ML-r²SCAN gives amorphous Si40Sc38Mg22 oxide (remark: a learned potential made the glass) a predicted E_gap (incl. tail states) of 4.28 eV.